A fitted model's guesses for materials that may not exist:

With ML-r2SCAN, quasi-harmonic to first order, we obtain for Sr3Li4Si2N6 in C2/m, No. 12 a mean linear thermal expansion coefficient at 300 K from r2SCAN of 12.7 ppm/°C.
Calculations on La3Ni2B2N3 in I4/mmm with ML-r²SCAN yield an orientation-averaged linear expansion coefficient α(300 K) of 9.7 ppm/°C.
With ML-r2SCAN, quasi-harmonic to first order, we obtain for CoCrScB6 in Pmma, No. 51 a mean linear thermal expansion coefficient at 300 K from r2SCAN of 6.1 ppm/°C.
With ML-r2SCAN+rVV10, we obtain for AlCa3P3 in P-1, No. 2 an orientation-averaged linear expansion coefficient α(300 K) of 12.2 ppm/°C.
With ML-r²SCAN, we obtain for Ba2GeSb5Au5 in P-3m1, No. 164 an orientation-averaged linear expansion coefficient α(300 K) of 17.5 ppm/°C.
Calculations on Ti3Zr3N8 in P1, No. 1 with ML-r2SCAN, quasi-harmonic to first order yield a mean linear thermal expansion coefficient at 300 K from r2SCAN of 8.6 ppm/°C.
Calculations on Fe2Mn8Mg3Hf7 in P1, No. 1 with ML-r2SCAN, quasi-harmonic to first order yield a mean linear thermal expansion coefficient at 300 K from r2SCAN of 10.8 ppm/°C.
Calculations on NbCrSr2O6 in Amm2, No. 38 with ML-r2SCAN+U yield an orientation-averaged linear expansion coefficient α(300 K) of 8.2 ppm/°C.
Calculations on Ni3W8Mg4 in I4/mmm, No. 139 with ML-r2SCAN, quasi-harmonic to first order yield a mean linear thermal expansion coefficient at 300 K from r2SCAN of 8.2 ppm/°C.
Calculations on InZn3Ni2 in Fd-3m, No. 227 with ML-r²SCAN yield an orientation-averaged linear expansion coefficient α(300 K) of 16.0 ppm/°C.
With ML-r2SCAN, quasi-harmonic to first order, we obtain for Ba3Al2 in Cmmm a mean linear thermal expansion coefficient at 300 K from r2SCAN of 19.1 ppm/°C.
Calculations on NiTaLa4BaBO12 in P-1, No. 2 with ML-r2SCAN, quasi-harmonic to first order yield a mean linear thermal expansion coefficient at 300 K from r2SCAN of 10.4 ppm/°C.
Calculations on Al18Sc6Ge11 in Immm, No. 71 with ML-r2SCAN, quasi-harmonic to first order yield a mean linear thermal expansion coefficient at 300 K from r2SCAN of 14.9 ppm/°C.
Calculations on Au6Ag2Ni3Mg11 in P-1, No. 2 with ML-r²SCAN yield an orientation-averaged linear expansion coefficient α(300 K) of 17.6 ppm/°C.
Calculations on Mg4CuNi5 in Pmm2, No. 25 with ML-r2SCAN, quasi-harmonic to first order yield a mean linear thermal expansion coefficient at 300 K from r2SCAN of 13.9 ppm/°C.
Calculations on Li2ZnN2H2 in Pbcn with ML-r2SCAN, quasi-harmonic to first order yield a mean linear thermal expansion coefficient at 300 K from r2SCAN of 22.3 ppm/°C.